Surrogate-model predictions

Q: What does ML-predicted HSE06 give for the nearest-neighbour configuration of an extra H atom between lattice sites and the Co_i defect in tungstenite (WS2) (P63/mmc) (remark: shallow levels aren't counted)?
A: The transition level below conduction band (+2/0) is 1.13 eV.

Q: What does ML-HSE06 give for Be replacing an In atom paired with an O vacancy in bixbyite In2O3?
A: The association energy for Be_In(0) + v_O(+2) → Be_In–v_O(+2) is 1.12 eV.

Task: estimate the ML-predicted HSE06 result for antimony replacing an aluminum atom next to a beryllium atom at an interstitial site in α-Al2O3 (R-3c) (remark: shallow levels aren't counted).
Answer: thermodynamic +4/+2 level above the valence band 3.45 eV

Q: What does ML-predicted HSE06 give for the 1NN complex of a single C interstitial with a single Mn interstitial in C (Fd-3m)?
A: The binding energy in the neutral charge state is 5.68 eV.

Task: estimate the estimated r2SCAN result for interstitial Zr in the +2 charge state in ZnS (F-43m) (zinc-blende).
Answer: energy barrier for diffusion (excluding formation) 1.35 eV

Q: What does ML-HSE06 give for Se at a site normally held by Si as a nearest neighbour of a single Mn interstitial in silicon (remark: shallow levels aren't counted)?
A: The depth of the +2/+1 level below the CBM is 0.96 eV.

Q: What does ML-estimated HSE06 give for As on O's site next to interstitial O in polar orthorhombic HfO2 (remark: shallow levels aren't counted)?
A: The location of ε(+1/-1) above the valence band edge is 3.02 eV.

Task: estimate the ML-estimated HSE06 result for interstitial H paired with an extra, interstitial Ni atom in 4H-SiC (P63mc).
Answer: binding energy for H_i(-1) + Ni_i(0) → H_i–Ni_i(-1) 0.58 eV

Q: What does ML-HSE06 give for a complex of a Ge_In substitution and a missing indium atom in zinc-blende InP (F-43m) (remark: shallow levels aren't counted)?
A: The transition level above valence band (0/-1) is 0.43 eV.

Task: estimate the ML-predicted HSE06 result for the nearest-neighbour pair of the As_O substitutional defect and Fe on the In sublattice in crystalline InGaZnO4, with Ga and Zn ordered in rows.
Answer: binding energy (positive if they attract) (Fermi level at the valence band's top) 0.46 eV

Q: What does ML-predicted HSE06 give for a complex of a molybdenum atom occupying a beryllium site and interstitial sodium in wurtzite BeO (remark: shallow levels aren't counted)?
A: The position of the +3/+2 level above the VBM is 3.15 eV.

Task: estimate the surrogate HSE06 result for a complex of C at a La site and Sr on the La site in hexagonal La2O3.
Answer: association energy for C_La(-5) + Sr_La(-1) → C_La–Sr_La(-6) -0.35 eV

Q: What does ML-predicted HSE06 give for a single P atom replacing Ge in the first coordination shell of a single Cl interstitial in diamond-cubic Ge (Fd-3m)?
A: The charge-neutral pair binding energy is 0.68 eV.

Task: estimate the surrogate HSE06 result for a single In atom replacing Zr immediately neighbouring the Mn_i defect in monoclinic ZrO2 (P21/c).
Answer: fixed-charge binding energy for In_Zr(-1) + Mn_i(0) → In_Zr–Mn_i(-1) 0.25 eV

Q: What does ML-estimated r2SCAN give for migration of interstitial Mn in GaP (F-43m) (zinc-blende, charge +2)?
A: The migration energy is 0.85 eV.

Q: What does estimated HSE06 give for Cd on Zr's site next to La on Hf's site in HfZrO4 (Pc) (an ordered alloy)?
A: The binding energy in the neutral charge state is 0.83 eV.